Estimated by a model fitted to DFT

formula; symmetry; case; method; remark; result
ZrO2; P42/nmc; Sb_int [+1], tetragonal; ML-estimated r2SCAN; -; hopping barrier for long-range diffusion 1.43 eV
diamond cubic Si; Fd-3m; Se on Si's site next to interstitial Na; surrogate HSE06; -; binding energy (positive if they attract) (Se_Si(0) + Na_i(+1) → Se_Si–Na_i(+1)) 0.48 eV
wurtzite AlN; -; substitutional Cl on the N site as a nearest neighbour of one Li atom in place of a host Al atom; estimated HSE06; shallow levels aren't counted; transition level above valence band (+2/+1) 0.28 eV
polar orthorhombic HfO2; -; Si_O-Cu_i complex; ML-predicted HSE06; shallow levels aren't counted; thermodynamic +3/+1 level above the valence band 2.74 eV
β-Si3N4; -; substitutional Be on the Si sublattice next to an O atom at an interstitial site; estimated HSE06; -; equilibrium binding energy at mid-gap -0.05 eV
rutile GeO2; P42/mnm; Hf on Ge's site next to Te on O's site; ML-HSE06; -; binding energy of the neutral pair -0.03 eV
wurtzite BeO; -; I on the O site next to a H atom at an interstitial site; ML-HSE06; shallow levels aren't counted; transition level for +2/0 relative to the VBM 4.63 eV
LiTaO3; -; interstitial Zr, q = +4, rhombohedral; ML-HSE06; -; migration enthalpy 3.52 eV